Machine-learning estimates for known or invented materials (not simulated directly).

With ML-r²SCAN, we obtain for monoclinic InNb2Ti10HfC10 [#14] a longitudinal sound velocity of 7.75 km/s.